Approximate values from a learned model

We ran ML-r2SCAN meta-GGA on the (001) surface of TiO(CO3) (P-1) (from the bulk band edges) and found that its ionisation energy is 8.41 eV.

When a (100) slab of Dy2Ti2O7 (No. 12) (from the bulk band edges) is calculated with ML-r2SCAN meta-GGA (remark: 4f levels left out), the ionisation energy is 7.38 eV.